- Y6RuIr5 (space group Immm), paired Y-on-Ru and Ru-on-Y antisites, charge: 0: ML-r²SCAN energy cost of swapping two nearby atoms 2.6 eV
- Ca4Ac2O (space group I41/amd), Ca and Ac on each other's sites, charge: 0: ML-r²SCAN energy cost of swapping two nearby atoms 0.0 eV